ML-r²SCAN+rVV10 predicts that As₂Hf₅MgNiPt₃ (#140) has a predicted band gap of 0.00 eV.

ML-r2SCAN meta-GGA gives C₄CuZr₂ (#63) a plasma frequency of 3.45 eV.